{"formula": "ZrNiO3", "sg": "Cmcm, No. 63", "xc": "ML-r2SCAN+U", "hole effective mass m_h* [m0]": 2.11}
{"formula": "Ca5O8", "sg": "C2/m, No. 12", "xc": "ML-r2SCAN+U", "hole effective mass m_h* [m0]": 2.95}
{"formula": "Al2VSe2S2", "sg": "P-3m1", "xc": "ML-r2SCAN+rVV10", "hole effective mass m_h* [m0]": 5.9}
{"formula": "VSn3O5", "sg": "R32, No. 155", "xc": "ML-r2SCAN meta-GGA", "hole effective mass m_h* [m0]": 3.3}
{"formula": "Sr2Cu7As6O24", "sg": "P-1, No. 2", "xc": "ML-r2SCAN meta-GGA", "hole effective mass m_h* [m0]": 11.3}
{"formula": "MoP2O7", "sg": "P2_1/c, No. 14", "xc": "ML-r2SCAN meta-GGA", "hole effective mass m_h* [m0]": 8.8}
{"formula": "Sr6BeHfB6O18", "sg": "R-3, No. 148", "xc": "ML-r2SCAN meta-GGA", "hole effective mass m_h* [m0]": 12.0}
{"formula": "K9Li3MgNp6ZnSe20", "sg": "Cc", "xc": "ML-r2SCAN+rVV10", "hole effective mass m_h* [m0]": 10.9}